Q: What does ML-DFT (r2SCAN) give for In2GaAlO6 (P-1)?
A: The electron band mass is 0.28 m_0.

Task: estimate the ML-DFT (r2SCAN) result for FrCsBi₂Se₄O₁₆ (P2₁).
Answer: electron band mass 1.47 m_0